Surrogate-model predictions

Crystal; Theory; Remark; Work of separation W_sep [J m⁻²]
cubic LiGa(111)/hexagonal Pt2B(0001) interface; ML-predicted r2SCAN+rVV10; -; 2.4
Pm-3m LaMg(110) on Pnma SrZnO2(001); ML-predicted r2SCAN+rVV10; this method failed a lab check: work of separation; 1.9